Machine-learning estimates, not calculations

Q: What does ML-estimated r2SCAN+rVV10 give for tetragonal CrO2(110) deposited on hexagonal YCuO2(11-22) (remark: this method failed a lab check: work of separation)?
A: The work of separation (WoS) is 2 J/m2.

Q: What does ML-estimated r2SCAN+rVV10 give for Fm-3m Co2MnGa(110) on I4/mmm Sr2TiO4(001) (remark: this method failed a lab check: work of separation)?
A: The work of separation (WoS) is 1.3 J/m2.

Task: estimate the ML-estimated r2SCAN+rVV10 result for P-6m2 TaN(11-20) on I4/mmm VNi3(001).
Answer: work of separation (WoS) 4.4 J/m2

Q: What does ML-estimated r2SCAN+rVV10 give for cubic Rh(100) deposited on rhombohedral Ti8C5(01-12)?
A: The work of separation (WoS) is 4.8 J/m2.